Learned estimates of DFT results for known or invented materials

When interstitial Na in Ca4MgO5 [I4] is calculated with an ML model of the study of a defect (r2SCAN, against HSE06's band edges, with one trapped carrier's self-interaction removed) (remark: further charges may be stable), the defect's formation energy in mid-gap, under the growth that favours it is 2.6 eV.
When K2Ba4Zn3O12 [P63/mmc] is calculated with ML-DFT (r2SCAN), the shear modulus is 30 GPa.